{"compound": "rhombohedral CaMn2MoO12Sr4", "space_group": "R3m, no. 160", "method": "ML-r2SCAN+U and HSE06", "maximum thickness-shear electromechanical coupling coefficient k² [%]": 2.2}
{"compound": "monoclinic AsGe2Mg2P3", "space_group": "C2, no. 5", "method": "ML-r2SCAN+rVV10 and r2SCAN", "maximum thickness-shear electromechanical coupling coefficient k² [%]": 0.5}